{"formula": "Co7Al12", "sg": "P-1", "xc": "ML-r²SCAN", "unscreened plasma frequency ω_p from the r²SCAN functional [eV]": 2.62}
{"formula": "Fm-3m Rb2SnCl6(110) with an I41/a SrZnF4(101) overlayer", "xc": "ML-r²SCAN+rVV10 with HSE06 band edges", "hole barrier from SrZnF4 into Rb2SnCl6 [eV]": -1.27}
{"formula": "TlCsSnSe2", "sg": "Pnma", "case": "(012) surface", "xc": "ML-r²SCAN", "surface energy [J m⁻²]": 0.16}
{"formula": "BiLaRuO6", "sg": "P-31c", "xc": "ML-r²SCAN", "incompressibility [GPa]": 114}
{"formula": "amorphous Si35Ge12Te53", "xc": "ML-r²SCAN+rVV10", "remark": "a learned potential made the glass", "E [GPa]": 24.9}
{"formula": "PdS2 monolayer/NbS2", "xc": "ML-r²SCAN+rVV10", "energy per unit area to separate the interface into unrelaxed slabs [J m⁻²]": 0.31}
{"formula": "LaRh4As2", "sg": "P42/mnm", "xc": "ML-r²SCAN", "plasma frequency [eV]": 3.31}
{"formula": "K5TiCl8", "sg": "Cmmm", "xc": "ML-r²SCAN+U+rVV10", "effective mass of holes [m0]": 23.1}
{"formula": "ZrGe on GaAs(110)", "xc": "ML-r²SCAN with HSE06 band edges", "remark": "this method failed a lab check", "Schottky barrier Φ_n [eV]": 0.53}
{"formula": "SrIn2O4", "sg": "Fd-3m", "case": "In/Sr site exchange, charge: 0", "xc": "ML-r²SCAN", "close anti-site pair energy [eV]": 1.32}
{"formula": "SrZr3S2Pd2", "sg": "R-3m", "xc": "ML-r²SCAN", "shear modulus [GPa]": 38.5}
{"formula": "Immm Na2PtO2(011) on Pm-3m SrTiO3(110)", "xc": "ML-r²SCAN+rVV10 with HSE06 band edges", "hole barrier from Na2PtO2 into SrTiO3 [eV]": 2.16}
{"formula": "LaVF6", "sg": "C2/c", "xc": "ML-HSE06", "electronic contribution to the dielectric constant": 2.36}
{"formula": "amorphous As52Al48 oxynitride with 20% N", "xc": "an ML model of a learned potential", "specific mass [g cm⁻³]": 3.62}
{"formula": "NiAsO2", "sg": "P1", "xc": "ML-r²SCAN", "shear modulus [GPa]": 38.6}
{"formula": "BaAsSe3", "sg": "P21/c", "xc": "ML-r²SCAN+rVV10", "incompressibility [GPa]": 26.9}
{"formula": "AsAu2Bi4", "sg": "R-3m", "xc": "ML-r²SCAN+rVV10", "predicted energy band gap [eV]": 0.00}
{"formula": "α-In2Se3 monolayer (octahedral In down)/Sn(101)", "xc": "ML-r²SCAN+rVV10 with HSE06 band edges", "remark": "this method failed a lab check", "Schottky barrier Φ_n [eV]": -0.46}
{"formula": "olivine LiNiAsO4", "case": "temperature: 300 K", "xc": "ML-r²SCAN+U", "lattice contribution to thermal conductivity in the isotopically pure limit [W/m-K]": 4.4}
{"formula": "PbTiO3/Ca0.5Pb0.5Hf0.5Ti0.5O3 heterostructure, pseudomorphic on LaAlO3(001)", "xc": "an ML model of a dielectric-dependent hybrid with spin–orbit coupling", "remark": "this method failed a lab check", "electron barrier from PbTiO3 into Ca0.5Pb0.5Hf0.5Ti0.5O3 [eV]": 0.90}
{"formula": "amorphous Ni88Mg12 oxide", "xc": "ML-r²SCAN", "remark": "a learned potential made the glass", "static relative permittivity": 12.1}
{"formula": "InAs0.75Sb0.25/InAs on GaSb(001)", "xc": "ML-HSE06 with spin–orbit coupling", "remark": "this method failed a lab check", "electron barrier from InAs0.75Sb0.25 into InAs [eV]": -0.07}
{"formula": "R-3m NiCl2(0001) with a P42/nmc HfO2(001) overlayer", "xc": "ML-r²SCAN+rVV10", "remark": "this method failed a lab check", "work of separation per unit area [J m⁻²]": 0.25}
{"formula": "Sr4AuC2Sb", "sg": "P-6m2", "xc": "ML-HSE06", "predicted energy band gap [eV]": 0.03}
{"formula": "amorphous Al0.9Sn0.1O1.55 on Ge", "xc": "ML-r²SCAN with hybrid band edges, after melting in r²SCAN", "remark": "this method failed a lab check", "electron barrier from Ge into Al0.9Sn0.1O1.55 [eV]": 1.82}
{"formula": "La2O3", "sg": "Pnma", "case": "(100) surface, from the bulk band edges", "xc": "ML-r²SCAN+rVV10", "IP [eV]": 5.56}
{"formula": "Ir(111) on PbF2(110) (fluorite structure)", "xc": "ML-r²SCAN+rVV10", "remark": "this method failed a lab check", "interface separation energy [J m⁻²]": 0.69}
{"formula": "I41md NbP(001) on F-43m ZnS(110)", "xc": "ML-r²SCAN+rVV10 with HSE06 band edges", "remark": "this method failed a lab check", "Schottky barrier Φ_n [eV]": 1.36}
{"formula": "La2YMgC", "sg": "P4/mmm", "xc": "ML-r²SCAN", "heat of formation [eV/atom]": -0.17}
{"formula": "F-43m CdSe(110) with a P-43m Cu3NbS4(110) overlayer", "xc": "ML-r²SCAN+rVV10", "remark": "this method failed a lab check", "work of separation per unit area [J m⁻²]": 0.64}
{"formula": "Os2Si3", "sg": "Pbcn", "case": "H in an interstitial position", "xc": "ML-r²SCAN with HSE06 band edges", "remark": "further charges may be stable", "transition level ε(+/0) measured from the VBM [eV]": 1.48}
{"formula": "Hf4Fe3Zn", "sg": "P4/mmm", "xc": "ML-r²SCAN", "shear modulus [GPa]": 70}